Properties predicted by machine learning for possibly hypothetical materials:

ML-r2SCAN+rVV10 run on CrMg12MnPo3Se11 (R3) finished: isotopically pure average lattice thermal conductivity at 300 K (r2SCAN, BTE) = 3.9 W m⁻¹ K⁻¹
ML-r2SCAN+rVV10 run on Cd2GaLiSe4 (Pmn2_1), 300 K finished: lattice thermal conductivity κl in the absence of isotopic disorder = 3.4 W m⁻¹ K⁻¹
ML-r2SCAN+U run on Mg3Zn3Fe18B2O36 (F-43m), at 300 K finished: lattice thermal conductivity κl in the absence of isotopic disorder = 11.5 W m⁻¹ K⁻¹
ML-DFT-r2SCAN run on antifluorite Ca2Ge, 300 K finished: lattice thermal conductivity κl in the absence of isotopic disorder = 6.6 W m⁻¹ K⁻¹
ML-r2SCAN+rVV10 run on Cs4S5Te (P2_1/m), 300 K finished: lattice thermal conductivity κl in the absence of isotopic disorder = 0.45 W m⁻¹ K⁻¹
ML-DFT-r2SCAN run on Ca2O4Ti (Fd-3m) finished: isotopically pure average lattice thermal conductivity at 300 K (r2SCAN, BTE) = 12.8 W m⁻¹ K⁻¹
ML-DFT-r2SCAN run on BeF6SrZn (P312), 300 K finished: lattice thermal conductivity κl in the absence of isotopic disorder = 2.73 W m⁻¹ K⁻¹
ML-r2SCAN+rVV10 run on As3Ga4P (P-43m) finished: isotopically pure average lattice thermal conductivity at 300 K (r2SCAN, BTE) = 41 W m⁻¹ K⁻¹
ML-r2SCAN+rVV10 run on Al2As7Be2GaTe2 (Pmmn), temperature: 300 finished: isotopically pure average lattice thermal conductivity at 300 K (r2SCAN, BTE) = 16.1 W m⁻¹ K⁻¹
ML-DFT-r2SCAN run on spinel CdO4Rh2, 300 K finished: lattice thermal conductivity κl in the absence of isotopic disorder = 26.6 W m⁻¹ K⁻¹
ML-DFT-r2SCAN run on BeO (F-43m) finished: isotopically pure average lattice thermal conductivity at 300 K (r2SCAN, BTE) = 323 W m⁻¹ K⁻¹
ML-DFT-r2SCAN run on As14CdCs4 (P2_1/c), temperature: 300 finished: isotopically pure average lattice thermal conductivity at 300 K (r2SCAN, BTE) = 0.272 W m⁻¹ K⁻¹
ML-DFT-r2SCAN run on AuTeTl (Pbca), 300 K finished: lattice thermal conductivity κl in the absence of isotopic disorder = 0.48 W m⁻¹ K⁻¹
ML-DFT-r2SCAN run on Ba2Cd3O8Zn3 (P2_1/m), 300 K finished: lattice thermal conductivity κl in the absence of isotopic disorder = 1.65 W m⁻¹ K⁻¹
ML-DFT-r2SCAN run on GaLiO6Si2 clinopyroxene (C2/c), 300 K finished: lattice thermal conductivity κl in the absence of isotopic disorder = 5.3 W m⁻¹ K⁻¹
ML-DFT-r2SCAN run on AgCu8Be4AuSi4Na2S20 (I-4), temperature: 300 finished: isotopically pure average lattice thermal conductivity at 300 K (r2SCAN, BTE) = 0.69 W m⁻¹ K⁻¹